Neural-network predictions for real and hypothetical materials (not simulated directly)

## tetragonal BaCe2NiS5 in I4/mcm
ML-HSE results
estimated band gap: 1.50 eV

## trigonal BaCdS2 in P321
ML-r²SCAN results
bulk modulus B_0: 42.4 GPa